{"compound": "La4Ir2Br (lanthanum iridium bromide)", "space_group": "R-3m", "method": "ML-r2SCAN+rVV10", "estimated band gap [eV]": 0.00}
{"compound": "LaCrAs3 (lanthanum chromium arsenide)", "space_group": "Pmc21", "method": "ML-r²SCAN", "estimated band gap [eV]": 0.00}